# Approximate values from a learned model for possibly hypothetical materials

amorphous Si20.5Al9.3Sc6.1O64.1 by ML-r²SCAN+rVV10 (remark: a learned potential made the glass) → formation energy per atom -3.14 eV per atom